Properties predicted by machine learning

Compound & Symmetry & Theory & gap to the next-higher conduction band in the same spin channel [eV] \\
\hline
Cs$_{3}$K$_{2}$LiV$_{3}$Cl$_{15}$ & No. 63 & ML-r²SCAN+U+rVV10 & 0.01 \\
Sn$_{2}$Ni$_{5}$F$_{14}$ & No. 15 & ML-r2SCAN & 0.01 \\